Learned estimates of DFT results for known or invented materials (not first-principles results):

La2Ni3Ga6 (space group Cmmm, #65) by ML-r²SCAN => reflectance (633 nm) 55.8 %
Sr2CaMgNi5Ge4 (space group Pm, #6) by ML-r²SCAN => reflectance (633 nm) 55.6 %
Ba3Al2Si2 (space group C2/m, #12) by ML-r²SCAN => reflectance (633 nm) 40.9 %
V5B6 (space group Cmmm) by ML-r²SCAN => reflectance (633 nm) 52.6 %
Hf6Ni11Sn2H18 (space group R-3m) by ML-r²SCAN => reflectance (633 nm) 49.0 %
Ba4AlSn3Ge2 (space group Fmm2, #42) by ML-r²SCAN => reflectance (633 nm) 42.8 %
Ti2NiPtAg2Al2 (space group P-4m2, #115) by ML-r²SCAN => reflectance (633 nm) 45.5 %
Ti2IrGe (space group P4/mmm, #123) by ML-r²SCAN => reflectance (633 nm) 56.0 %
Ca2MgY6 (space group P-3m1, #164) by ML-r²SCAN => reflectance (633 nm) 56.2 %
CaIn2FeAg2 (space group P4/mbm) by ML-r²SCAN => reflectance (633 nm) 63.9 %
SrCa5Zn6 (space group Cmmm) by ML-r²SCAN => reflectance (633 nm) 53.5 %
Ti2SiSb2 (space group P63/mmc, #194) by ML-r²SCAN => reflectance (633 nm) 50.1 %
Ba2Au7Ge (space group P-4m2) by ML-r²SCAN => reflectance (633 nm) 58.8 %
TaVMo2 (space group Fm-3m) by ML-r²SCAN => reflectance (633 nm) 57.4 %
ZrFePdIn (space group F-43m, #216) by ML-r²SCAN => reflectance (633 nm) 46.7 %
Sr3CuS2 (space group Immm, #71) by ML-r²SCAN => reflectance (633 nm) 20.7 %